Surrogate-model predictions

When Cs$_{2}$TeBr$_{6}$ (100) with a fcc Co (100) overlayer is calculated with ML-r2SCAN+rVV10 (remark: this method failed a lab check: work of separation), the ideal work of separation is 0.4 J m⁻².
When BaCO$_{3}$ (100) with a B$_{6}$O (10$\bar{1}$1) overlayer is calculated with ML-r2SCAN+rVV10, the ideal work of separation is 1.61 J m⁻².
When Fe$_{3}$Si (100) with a PrH$_{2}$ (110) overlayer is calculated with ML-r2SCAN+rVV10, the ideal work of separation is 2.5 J m⁻².
We ran ML-r2SCAN+rVV10 on Pm-3m SrTl(100) on R-3 Ba2BiSbO6(01-12) (remark: this method failed a lab check: work of separation) and found that its ideal work of separation is 0.73 J m⁻².